Estimated by a model fitted to DFT

[ML-HSE06 hybrid DFT] AlAs in F-43m, B migration by the vacancy mechanism, zinc-blende, on Al's site, paired with a vacancy of Al, charge -3: migration barrier = 2.27 eV